Note: every value here is a machine-learned estimate of the named method's result; none was calculated or measured. Some random noise has been added.

Evaluating the segregation energy per dopant atom for Ge on a host lattice site at the interface of amorphous Al2Ti2O7 on Si(001) (remark: an idealized interface; a learned potential made the glass) with ML-predicted r2SCAN gives about 0.10 eV.
Modelling interstitial Mo next to Al occupying one Sn site in rutile SnO2 with ML-predicted HSE06, one finds that the binding energy (separated minus paired, all defects neutral) is 4.39 eV.
Note that the ML-predicted r2SCAN relaxed adhesion energy (work per area to split the interface, minimized over which surface keeps the impurity) for Sn(100) deposited over S at 11.4 atoms per nm² on fluorite-type CaF2(111) (remark: not checked against measurements) is 0.0 J/m2.
Our ML-predicted r2SCAN estimate of the segregation energy (final minus initial energy as the dopant leaves the semiconductor interior for the best interface site) for one Zn atom in an interstitial position located at the Si(111)/LaRh3 (relaxed from COD 1539391) boundary (remark: an idealized interface) is about -2.3 eV.
Going by ML-predicted HSE06, the defect-pair binding energy for the 1NN complex of a single As atom replacing Ge with one O atom in an interstitial position in SiGe (F-43m) (remark: all defects neutral) should be about 0.40 eV.
At the ML-predicted HSE06 level, the binding energy (energy released when two neutral defects form a neutral pair) for substitutional Se on the C site with interstitial Li as its nearest neighbour in diamond is 0.6 eV.
